Estimated by a model fitted to DFT

We ran ML-predicted HSE06 hybrid DFT on the Mn_{In}-N_{O} complex in bixbyite indium oxide (space group Ia-3) (remark: shallow levels aren't counted) and found that its transition level above valence band (+3/+2) is 1.26 eV.

When the Ni_{Hf}-Si_{Hf} complex in monoclinic hafnium oxide is calculated with surrogate HSE06 hybrid DFT (remark: shallow levels aren't counted), the transition level above valence band (-2/-3) is 4.98 eV.

We ran ML-estimated HSE06 hybrid DFT on the Au_{Si}-F_{C} complex in 4H-silicon carbide (remark: shallow levels aren't counted) and found that its transition level above valence band (+2/+1) is 0.65 eV.

We ran ML-estimated HSE06 hybrid DFT on the C_{O}-O_{i} complex in monoclinic zirconia (space group P2_1/c) (remark: shallow levels aren't counted) and found that its transition level above valence band (+2/0) is 3.42 eV.

We ran ML-HSE06 hybrid DFT on the N_{O}-Te_{O} complex in theta-alumina (remark: shallow levels aren't counted) and found that its transition level above valence band (+3/+2) is 1.14 eV.

We ran ML-estimated HSE06 hybrid DFT on the Ag_{Ca}-Y_{Ca} complex in α-calcium fluoride (remark: shallow levels aren't counted) and found that its transition level above valence band (-1/-2) is 9.06 eV.

When Fe on Ti's site next to Lu on Sr's site in tetragonal SrTiO3 (space group I4/mcm) is calculated with estimated HSE06 hybrid DFT (remark: shallow levels aren't counted), the transition level above valence band (0/-1) is 3.07 eV.

We ran ML-HSE06 hybrid DFT on the Sn_{Mg}-Ti_{Mg} complex in magnesium oxide (remark: shallow levels aren't counted) and found that its transition level above valence band (+4/+3) is 2.07 eV.

When interstitial H next to interstitial Li in alpha-quartz SiO2 (space group P3221) is calculated with ML-predicted HSE06 hybrid DFT (remark: shallow levels aren't counted), the transition level above valence band (+2/0) is 3.59 eV.

When the Ag_{B}-O_{i} complex in cubic boron arsenide is calculated with ML-HSE06 hybrid DFT (remark: shallow levels aren't counted), the transition level above valence band (0/-1) is 0.83 eV.